Estimates, from a fitted model

Columns: ML-estimated characteristic Debye temperature [kelvin]; ML-estimated thermal conductivity λ [W/(cm K)]; ML-estimated bulk modulus [GPa]; ML-estimated Vickers hardness [GPa]
La0.8Eu0.2Au4.1Mn0.91 173 0.126 111 3.00
DySc2 254 0.108 49.8 0.74
SiPd2O4 393 0.094 119 9.7
Cmcm CoCu2P2 360 0.220 133 4.93
NaN3Si6 661 0.118 106 11.9
W0.67Mo0.33B2 628 0.434 319 20.1
K3EuIn4 160 0.0092 21.9 1.07
Zr4Ir2S 232 0.0306 172 7.9
R-3 Nb4Re2Pt8 316 0.163 277 6.1
SmB2C 589 0.274 156 11.8
NiRhSb 297 0.243 160 2.62
Cu2Re2O7 276 0.0310 71 5.3
C2/c KLu(TeO4)2 335 0.0302 94 5.3
Ni2Sn 309 0.297 156 3.99
InGeS 226 0.074 36.3 2.53
VSiPd 420 0.068 176 6.3